Rough figures, taken from calculations and perturbed at random

Task: estimate the approximate r²SCAN result for the Ga–vacancy pair moving on the Al sublattice in monoclinic aluminum oxide (Al2O3) (C2/m) (θ-phase, 3- charge state).
Answer: migration barrier (along [0 1 0]) 2.91 eV

Q: What does approximate HSE give for a missing Al atom adjacent to a H interstitial (v_Al–H_i) in rhombohedral AlLaO3 (remark: the host may rearrange around v_Al–H_i(+1); the host may rearrange around v_Al–H_i(0))?
A: The transition level above valence band (+1/0) is 1.1 eV.

Task: estimate the approximate HSE result for Pt on Si's site next to Sn on Si's site in diamond cubic Si (Fd-3m).
Answer: transition level above valence band (0/-1) 0.92 eV

Task: estimate the approximate HSE result for a missing N atom adjacent to a H interstitial (v_N–H_i) in h-BN (P6_3/mmc).
Answer: binding energy (positive if they attract) (between neutral defects) 4.25 eV

Q: What does approximate HSE give for La-site Zr adjacent to a missing O atom (ZrLa–VO) in A-type La2O3?
A: The binding energy (positive if they attract) (Zr_La(-1) + v_O(-2) → Zr_La–v_O(-3)) is 0.84 eV.

Task: estimate the approximate HSE result for Te-site As (AsTe) in cadmium telluride (CdTe) (remark: the host may rearrange around As_Te(+1)).
Answer: transition level above valence band (+1/-1) 0.51 eV

Task: estimate the approximate HSE result for Zn on Ga's site next to interstitial Ga in wurtzite GaN (P63mc) (remark: Zn_Ga–Ga_i(+2) has rearranged away from the named sites; Zn_Ga–Ga_i(0) has rearranged away from the named sites).
Answer: transition level above valence band (+2/0) 3.74 eV

Q: What does approximate HSE give for a missing Ge atom adjacent to a H interstitial (v_Ge–H_i) in zinc-blende Si0.5Ge0.5 (chemically ordered alloy) (remark: v_Ge–H_i(-2) can rearrange into a lower defect; v_Ge–H_i(-3) can rearrange into a lower defect; at or just beyond a band edge in HSE06)?
A: The transition level above valence band (-2/-3) is 1.12 eV.

Task: estimate the approximate HSE result for Y-site Al adjacent to a missing O atom (AlY–VO) in cubic Y2O3 (Ia-3).
Answer: transition level above valence band (+2/+1) 3.86 eV

Task: estimate the approximate HSE result for Ga-site Si adjacent to Ga-site Si (SiGa–SiGa) in beta-Ga2O3.
Answer: binding energy (positive if they attract) (Fermi level at mid-gap) -0.14 eV

Q: What does approximate HSE give for Sn-site Ga adjacent to O-site N (GaSn–NO) in alpha-SnO (P4/nmm)?
A: The binding energy (positive if they attract) (between neutral defects) is 0.68 eV.

Task: estimate the approximate HSE result for Hf-site Zr adjacent to Hf-site Zr (ZrHf–ZrHf) in baddeleyite-type HfO2.
Answer: transition level above valence band (0/-1) 5.88 eV

Task: estimate the approximate HSE result for Hf-site Mg adjacent to Hf-site Ti (MgHf–TiHf) in monoclinic ordered Hf0.5Zr0.5O2 (Pc) (chemically ordered alloy) (remark: the host may rearrange around Mg_Hf–Ti_Hf(+1)).
Answer: transition level above valence band (+1/0) 0.92 eV

Q: What does approximate HSE give for C-site Cl adjacent to Si-site Ti (ClC–TiSi) in 4H-SiC?
A: The binding energy (positive if they attract) (between neutral defects) is 0.99 eV.

Q: What does approximate HSE give for Cu-site Zn adjacent to a H interstitial (Zn_Cu–H_i) in cuprite Cu2O (remark: the host may rearrange around H_i(-1))?
A: The binding energy (positive if they attract) (Zn_Cu(0) + H_i(-1) → Zn_Cu–H_i(-1)) is 0.74 eV.

Q: What does approximate r²SCAN give for K_i diffusion in hexagonal molybdenum sulfide (MoS2) (P6_3/mmc) (bulk 2H, 1+ charge state) (remark: r2SCAN's barrier changed by -0.35 eV from the smaller supercell to the larger, so it may not be converged in the cell's size)?
A: The migration barrier (within the (0 0 1) plane) is 1.24 eV.

Task: estimate the approximate HSE result for Ge_i diffusion in hexagonal tungsten selenide (WSe2) (P6_3/mmc) (bulk 2H, 2+ charge state) (remark: r2SCAN's barrier changed by -0.14 eV from the smaller supercell to the larger, so it may not be converged in the cell's size).
Answer: migration barrier (within the (0 0 1) plane) 1.14 eV

Task: estimate the approximate HSE result for In-site Cd adjacent to P-site Se (CdIn–SeP) in indium phosphide (InP).
Answer: binding energy (positive if they attract) (between neutral defects) 2.03 eV

Task: estimate the approximate HSE result for Zn-site Li adjacent to O-site N (LiZn–NO) in monoclinic indium gallium zinc oxide (InGaZnO4) (P2/m) (chemically ordered alloy) (remark: Li_Zn–N_O(+4) has rearranged away from the named sites; Li_Zn–N_O(+4) may not be converged).
Answer: transition level above valence band (+4/+3) 0.91 eV

Task: estimate the approximate r²SCAN result for the Ti–vacancy pair moving on the Ni sublattice in Ni.
Answer: migration barrier (in all three dimensions) 0.97 eV

Task: estimate the approximate HSE result for Zr-site Mg adjacent to Zr-site Y (MgZr–YZr) in baddeleyite (ZrO2).
Answer: transition level above valence band (-1/-3) 1.36 eV

Task: estimate the approximate HSE result for F on O's site next to Ge on Si's site in alpha-quartz SiO2 (P3221).
Answer: binding energy (positive if they attract) (F_O(-1) + Ge_Si(0) → F_O–Ge_Si(-1)) 1.81 eV

Q: What does approximate HSE give for O-site F adjacent to a missing O atom (FO–VO) in rutile SnO2?
A: The transition level above valence band (+3/+1) is 1.63 eV.

Task: estimate the approximate r²SCAN result for the Co–vacancy pair moving on the Ti sublattice in hexagonal Ti (P6_3/mmc) (hcp) (remark: The search reached its limit of time before it had tried every likely hop, so a lower path is likelier than usual).
Answer: migration barrier (in all three dimensions) 0.97 eV